Estimates for ideal, clean interfaces

compound; functional; remark; work of separation W_sep [J/m^2]
hexagonal vanadium phosphide (10-10) deposited on half-Heusler niobium iron antimonide (110); ML-predicted r2SCAN+rVV10; this method failed a lab check: work of separation; 2.97
tetragonal tungsten monoboride (001) deposited on hexagonal magnesium(0001); ML-predicted r2SCAN+rVV10; -; 2.52
cubic vanadium dihydride (111) deposited on α-GaGeTe(0001); ML-predicted r2SCAN+rVV10; this method failed a lab check: work of separation; 0.37
tetragonal Pt3Ge(211) deposited on cubic TiIr3(110); ML-predicted r2SCAN+rVV10; -; 4.75
gallium(010) in contact with disilicon dinitride oxide (110); ML-predicted r2SCAN+rVV10; this method failed its lab check; 1.52
Cu3Au(111) in contact with quartz-structured silica(0001); ML-predicted r2SCAN+rVV10; this method failed a lab check: a work of adhesion's change between two substrates; 0.45
tetragonal AlInP2(100) [zincblende (110)] deposited on cubic barium zirconate (100); ML-predicted r2SCAN+rVV10; -; 1.1
Fm-3m Ir(111) on Fddd RuGa2(111); ML-predicted r2SCAN+rVV10; this method failed a lab check: work of separation; 3.67
α-Al(100) deposited on tetragonal ditantalum silicide (112); ML-predicted r2SCAN+rVV10; -; 3.31
α-W(100) deposited on monoclinic niobium diarsenide (10-1); ML-predicted r2SCAN+rVV10; -; 3.55
cubic YZn(100) deposited on rhombohedral ferric oxide (10-11); ML-predicted r2SCAN+rVV10; this method failed a lab check: work of separation; 3.86
orthorhombic cadmium diphosphide (100) deposited on orthorhombic AlGaN2(100) [wurtzite (11-20)]; ML-predicted r2SCAN+rVV10; -; 1.02
I4/mmm Pt2Si(100) on Pm-3m RbGeI3(100); ML-predicted r2SCAN+rVV10; this method failed a lab check: work of separation; 0.78
tantalum nitride (11-20) [P-62m] deposited on body-centered cubic niobium(110); ML-predicted r2SCAN+rVV10; -; 4.56
body-centered cubic potassium(110) deposited on cubic HoTl(111); ML-predicted r2SCAN+rVV10; -; 0.87
cubic Pd3Sn(110) deposited on hexagonal tungsten carbide (10-10); ML-predicted r2SCAN+rVV10; -; 3.62
face-centered cubic gold(100) deposited on rhombohedral nickel(II) sulfide (10-11); ML-predicted r2SCAN+rVV10; -; 1.52
hexagonal cadmium(0001) deposited on tetragonal digallium pentatelluride (121); ML-predicted r2SCAN+rVV10; this method failed a lab check: work of separation; 0.61
R-3m LiPb(10-11) on P63/mmc Er(10-11); ML-predicted r2SCAN+rVV10; -; 2.11
Pnma CaH2(100) on I-42m Zr3GeO8(001); ML-predicted r2SCAN+rVV10; -; 2.03
trigonal BaMg2As2(10-11) deposited on high-temperature barium germanate (001); ML-predicted r2SCAN+rVV10; -; 0.6
tetragonal InGaSb2(001) [zincblende (100)] deposited on cubic lithium bromide (100); ML-predicted r2SCAN+rVV10; -; 0.3
trigonal gallium phosphate (0001) deposited on orthorhombic tin tungstate (010); ML-predicted r2SCAN+rVV10; -; 0.63
cubic actinium dihydride (111) deposited on full-Heusler Co2FeAl(110); ML-predicted r2SCAN+rVV10; -; 2.1
cubic cobalt aluminide (100) deposited on trigonal magnesium bromide (0001); ML-predicted r2SCAN+rVV10; this method failed a lab check: work of separation; 0.7
tetragonal Na2HgO2(110) deposited on cubic zinc selenide (110); ML-predicted r2SCAN+rVV10; -; 0.48
hexagonal magnesium(10-10) deposited on hexagonal titanium(10-11); ML-predicted r2SCAN+rVV10; -; 2.57
Fm-3m Li2O(111) on P63/mmc Zr2N2S(0001); ML-predicted r2SCAN+rVV10; -; 0.41
hexagonal ruthenium(0001) deposited on indium monoselenide (0001) [P63/mmc]; ML-predicted r2SCAN+rVV10; this method failed a lab check: work of separation; 1.21
cubic SrHg(111) deposited on trigonal CaMg2Sb2(0001); ML-predicted r2SCAN+rVV10; this method failed a lab check: work of separation; 0.94
orthorhombic vanadium monoboride (010) deposited on monoclinic hafnium trisulfide (001); ML-predicted r2SCAN+rVV10; this method failed a lab check: work of separation; 2.53
orthorhombic copper germanium telluride (101) deposited on cubic strontium fluoride (111); ML-predicted r2SCAN+rVV10; this method failed a lab check: work of separation; 0.3